Within an ML model of a learned potential, a-Ge₀.₂₉Sb₀.₁₅Te₀.₅₆ is found to have a density of 5.7 g/cm^3.

amorphous Sb31Mg16S53 was studied in an ML model of a learned potential, where its density equals 3.9 g/cm^3.

amorphous Ge12As11Se77 was studied in an ML model of a learned potential, where its density equals 4.1 g/cm^3.

a-Mg₀.₆₃Si₀.₂₄Ta₀.₁₃O₁.₄₄ was studied in an ML model of a learned potential, where its density equals 3.9 g/cm^3.

Within an ML model of a learned potential, amorphous La63Si16Y14Al7 oxide is found to have a density of 5.4 g/cm^3.

a-Ga₀.₅₈S₀.₄₂ was studied in an ML model of a learned potential, where its density equals 3.9 g/cm^3.

Within an ML model of a learned potential, amorphous Sr46Si38Sc16 oxide is found to have a density of 3.7 g/cm^3.

Within an ML model of a learned potential, amorphous silicon scandium titanium oxynitride (Sc/(Si+Sc+Ti) = 0.17, Ti/(Si+Sc+Ti) = 0.07, N/(N+O) = 0.06) is found to have a density of 2.5 g/cm^3.